Machine-learning estimates, not calculations

According to ML-estimated HSE06, Se at a site normally held by P and Al at a site normally held by In side by side in zinc-blende InP has a binding energy with pair and constituents neutral of -0.05 eV. According to estimated HSE06, an extra, interstitial Fe atom next to an extra, interstitial O atom in zinc-blende SiGe (an ordered alloy) has a binding energy (positive if they attract) (Fermi level at mid-gap) of 0.39 eV. According to surrogate HSE06, a nearest-neighbor pair of a N vacancy and substitutional Ba on the B sublattice in zinc-blende BN has an equilibrium binding energy at the valence band's top of 3.4 eV. At the ML-estimated HSE06 level, Lu at a site normally held by C and a single C vacancy on neighbouring sites in 3C-SiC shows a pair binding energy (Lu_C(+1) + v_C(+2) → Lu_C–v_C(+3)) of 1.45 eV. According to estimated HSE06, a complex of the Mg-on-Sn substitution and a vacancy left by a missing O atom at nearest-neighbour separation in rutile SnO2 (space group P42/mnm) has a binding energy when E_F lies at the valence band's top of 0.67 eV. At the ML-estimated HSE06 level, Ni at an interstitial site paired with a single Na atom replacing Hf at nearest-neighbour distance in polar orthorhombic HfO2 shows a complex binding energy, Na_Hf(-3) + Ni_i(-2) → Na_Hf–Ni_i(-5) of -0.23 eV. At the ML-HSE06 level, the V_Ge defect adjacent to S substituting for O in alpha-quartz GeO2 shows a binding energy associated with S_O(0) + v_Ge(-2) → S_O–v_Ge(-2) of 3.25 eV. At the surrogate HSE06 level, Mg occupying one Zr site and La substituting for Zr side by side in HfZrO4 (space group Pc) (an ordered alloy) shows a neutral binding energy of 1.24 eV. According to ML-HSE06, C on O's site next to P on Zr's site in monoclinic ZrO2 (space group P21/c) has a binding energy in the neutral charge state of 3.52 eV. According to ML-HSE06, the As_Si-Ge_Si complex in silicon has a binding energy (positive if they attract) (between neutral defects) of -0.01 eV. At the ML-HSE06 level, the In_Al substitutional defect paired with In on the Al sublattice at nearest-neighbour distance in theta-Al2O3 shows a binding energy (positive if they attract) (between neutral defects) of -0.01 eV. According to ML-HSE06, Mg on Ti's site next to Zr on Ti's site in tetragonal SrTiO3 has a binding energy (positive if they attract) (Mg_Ti(0) + Zr_Ti(0) → Mg_Ti–Zr_Ti(0)) of 0.02 eV. According to estimated HSE06, the nearest-neighbour configuration of the O vacancy and Nb at a site normally held by Si in low quartz (SiO2) has a binding energy of the -1 complex of 1.14 eV. At the surrogate HSE06 level, the Ga_Zn-P_O pair in wurtzite ZnO shows a binding energy (positive if they attract) (Ga_Zn(+1) + P_O(+1) → Ga_Zn–P_O(+2)) of -0.54 eV. At the ML-HSE06 level, the In_Ga-Ta_Ga pair in α-GaN shows a neutral complex dissociation energy of 0.1 eV. At the ML-HSE06 level, the first-neighbour pair formed by a single P atom replacing C and the H_i defect in diamond (C) shows a complex binding energy, P_C(+1) + H_i(-1) → P_C–H_i(0) of 1.49 eV.